compound  symmetry  case  theory  remark  result
marcasite-type CoN₂ (101)  -  -  ML-r2SCAN  -  work function Φ 4.22 eV
Si₀.₈₃Al₀.₁₇O₁.₆₄N₀.₁₈ glass  -  -  ML-r2SCAN  a learned potential made the glass  εs 4.65
Cs₄Li₄Cu₂Ga₂Se₅S₃  No. 5  -  ML-r2SCAN+rVV10  -  enthalpy of formation -1.17 eV/atom
SrAg₂Bi₂Se₅ (strontium silver bismuth selenide)  No. 164  (0001)-oriented surface  ML-r2SCAN+rVV10  -  ionisation energy 5.50 eV
Y₂ZrSi₁₀Ni₄Ru₈  No. 38  -  ML-r2SCAN  -  shear modulus G 109 GPa
Te₆₈S₂₈Si₄ glass  -  -  ML-r2SCAN+rVV10  a learned potential made the glass  mass density ρm 4.85 g/cm^3
ThVInB₄W₁₀ (110)  No. 71  -  ML-r2SCAN  -  work function Φ 4.20 eV
Si₈Po₃TeH₂₄  No. 19  -  ML-HSE06  -  predicted VBM–CBM gap 3.61 eV
K₂RbNaAg₄Po₄  No. 2  carriers: holes  ML-HSE06 with spin-orbit coupling where it matters, averaged at 300 K, over all directions  -  direction-averaged hole mass from HSE06 0.35 m_0
TeO₂-Al₂O₃-TiO₂ glass (molar ratio 69.3:11.7:19)  -  -  ML-r2SCAN+rVV10  a learned potential made the glass  ΔEf -1.84 eV/atom
Mg₂MnAu₃ intermetallic  No. 166  -  ML-r2SCAN  -  bulk modulus B0 100 GPa
Sr₂Ni₂Pd intermetallic  No. 15  V_Pd⁰, at the Pd-rich extreme  ML-r2SCAN  -  E_form 1.64 eV
CrMn/amorphous HfO₂  -  -  ML-r2SCAN  a learned potential made the glass  unrelaxed interfacial separation energy per unit area 3.04 J/m^2
stack with a mixed oxide of beryllium (50%) and lutetium (50%) between amorphous SiO₂ and amorphous HfO₂ at a coverage of 10.9×10¹⁴ cations/cm²  -  -  ML-r2SCAN  a learned potential made the glass; this method failed a lab check; the HfO2 is largely crystalline  threshold voltage shift -0.130 V
interface of La₀.₅Bi₀.₅Al₀.₂₅Sc₀.₇₅O₃ with Pb₀.₅Sr₀.₅TiO₃, strained to LaAl₀.₇₅Sc₀.₂₅O₃ (001)  -  -  an ML model of a dielectric-dependent hybrid + spin-orbit coupling  this method failed a lab check  conduction band step from La₀.₅Bi₀.₅Al₀.₂₅Sc₀.₇₅O₃ to Sr₀.₅Pb₀.₅TiO₃ -0.98 eV
K0.5Na0.5TaO3/Sr0.5Pb0.5Zr0.25Sn0.75O3 on BiSc0.75Lu0.25O3(001)  -  -  an ML model of a dielectric-dependent hybrid + spin-orbit coupling  this method failed a lab check  valence band step from Sr₀.₅Pb₀.₅Zr₀.₂₅Sn₀.₇₅O₃ to K₀.₅Na₀.₅TaO₃ -0.60 eV
P42/nmc HgI2(001) on Pnma TcP3(100)  -  -  ML-r2SCAN+rVV10  this method failed a lab check  work of separation (WoS) 0.36 J/m^2
Ba₀.₇₈Al₀.₂₂O₀.₈₉N₀.₁₅ glass  -  -  ML-r2SCAN with HSE06's shift  a learned potential made the glass; this method failed a lab check  predicted Tauc optical gap 2.92 eV
HfZrSi₃Ge₃O₁₆  No. 1  -  ML-DD-r2SCANH with spin-orbit coupling  -  predicted VBM–CBM gap 8.11 eV
KC₃O₄N₅  No. 14  T = 300 K  ML-r2SCAN  -  isotope-pure lattice thermal conductivity (LTC) 0.87 W/m-K
BiZrGe₂O₈  No. 119  Bi–Ge exchange defect, charge: 0  ML-r2SCAN  -  energy required to interchange two atoms on nearby lattice sites 1.89 eV
Pd(111)/rutile-type TiO₂(100)  -  -  ML-r2SCAN+rVV10 with HSE06 band edges  -  n-type Schottky barrier 0.48 eV
FrNaAl₂Zn₂S₆  No. 15  V_Zn⁰, at the Zn-rich extreme  ML-r2SCAN+rVV10  -  E_form 3.73 eV
La2Zr2O7  Fd-3m  N on O's site, in the growth that favours it most  ML-r2SCAN with HSE06 band edges  further charges may be stable  formation energy for EF in the middle of the band gap 1.21 eV